Within ML-r2SCAN, Ga4Nb4Ni3Pd2Zn (P-3m1) is found to have an opaque-surface solar absorptance α_sol of 43.9 %.
Sr4Pd3P (strontium palladium phosphide) (Pmm2) was studied in ML-r2SCAN, where its opaque-surface solar absorptance α_sol equals 57.0 %.